* LiDyO$_{2}$ [Pnma, orthorhombic]: ML-r2SCAN0 static dielectric constant ε$_{0}$ 13
* Fm-3m ThN(100) on P63/mmc V2AlC(0001), fit 2: ML-r2SCAN+rVV10 (remark: this method failed a lab check) ideal work of separation (W$_{sep}$) 2.8 J m-2
* crystalline ReTa/a-HfO$_{2}$ interface: ML-DFT (r2SCAN) (remark: a learned potential made the glass) work per unit area to separate the interface without relaxation 3.5 J m-2
* SrCuScSe$_{2}$Te [P2$_{1}$, monoclinic], N atom occupying a Te lattice site: ML-hybrid DFT (HSE06) (remark: further charges may be stable) (−/0) acceptor level above the valence band 0.0 eV
* Ba$_{2}$SrZnSb$_{2}$O [P1, triclinic]: ML-r2SCAN and r2SCAN+rVV10 static dielectric constant ε$_{0}$ 17
* NbIrSn [F-43m], (110) surface: ML-DFT (r2SCAN) specific surface energy 2.3 J m-2
* GaSbO4 [I41md]: ML-r2SCAN, quasi-harmonic to first order α$_{V}$/3 at 300 K (r2SCAN) 5 ppm/K
* Ni(001)/NaTaO$_{3}$(120) (orthorhombic perovskite structure): ML-r2SCAN+rVV10 (remark: this method failed a lab check) separation work 1.3 J m-2
* amorphous As$_{12}$Sb$_{88}$ (at.%): ML-r2SCAN+rVV10 (remark: a learned potential made the glass) Young's modulus of elasticity 31 GPa
* crystalline VTi/a-HfSiO$_{4}$ interface, with 2 O/nm² at the interface: ML-DFT (r2SCAN) (remark: a learned potential made the glass) work per unit area to separate the interface without relaxation 2.8 J m-2
* Ti$_{5}$La [P$\bar{6}$2m, hexagonal]: ML-DFT (r2SCAN) bulk elastic modulus 81 GPa
* V(IO$_{3}$)(SeO$_{4}$) [P2$_{1}$/c, monoclinic]: ML-r2SCAN+rVV10 shear modulus 25 GPa
* NaVSO$_{3}$F$_{4}$ [P2$_{1}$/m, monoclinic]: ML-r2SCAN+U conduction-band effective mass 28 m_e
* monolayer ZrNCl on Rh(110): ML-r2SCAN+rVV10 energy per unit area to separate the interface into unrelaxed slabs 0.7 J m-2
* Ca/CdTe(110) Schottky junction: ML-DFT (r2SCAN) areal energy density of the interface -3.7 J m-2
* Mg$_{2}$CdSeS$_{2}$ [Cmc2$_{1}$, orthorhombic], interstitial H atom: an ML model of the study of a defect (r2SCAN+rVV10, against HSE06's band edges) (remark: further charges may be stable) E$_{f}$(defect) at E$_{F}$ = (E$_{V}$ + E$_{C}$)/2 for the most favorable chemical potentials 1.6 eV
* amorphous Si47La38Fe15 oxynitride with 35% N: ML-r2SCAN+rVV10 (remark: a learned potential made the glass) volumetric mass density 4.8 g/cm³
* Y$_{2}$Pt$_{4}$SnSi$_{3}$ [P3m1, trigonal]: ML-DFT (r2SCAN) plasma energy 4.9 eV
* PbZrO$_{3}$/K$_{0.5}$Ag$_{0.5}$Ta$_{0.75}$Sb$_{0.25}$O$_{3}$ heterojunction (substrate: K$_{0.5}$Ag$_{0.5}$Ta$_{0.75}$Sb$_{0.25}$O$_{3}$(001)): an ML model of a dielectric-dependent hybrid with spin–orbit coupling (remark: this method failed a lab check) conduction band step from PbZrO$_{3}$ to K$_{0.5}$Ag$_{0.5}$Ta$_{0.75}$Sb$_{0.25}$O$_{3}$ -0.3 eV
* La4AsSe2 [P4/mmm]: ML-r2SCAN+rVV10 ΔE$_{f}$ -1.8 eV per atom
* HfTe$_{2}$(0001) (P$\bar{3}$m1) on top of Lu$_{2}$O$_{3}$(110) (Ia$\bar{3}$): ML-r2SCAN+rVV10 (remark: this method failed a lab check) ideal work of separation (W$_{sep}$) 0.4 J m-2
* Ag(110) (Fm$\bar{3}$m)/As$_{2}$O$_{5}$(101) (P2$_{1}$2$_{1}$2$_{1}$) contact: ML-r2SCAN+rVV10 with HSE06 band edges (remark: this method failed a lab check) Φ$_{Bn}$ 0.5 eV
* BaSn3S4 [Pm]: ML-DFT (r2SCAN) ΔE$_{f}$ -1.0 eV per atom
* CdCr$_{2}$O$_{4}$ [Fd$\bar{3}$m, cubic]: ML-r2SCAN+U (remark: without LO-TO splitting) highest optical phonon frequency at Γ 678 cm⁻¹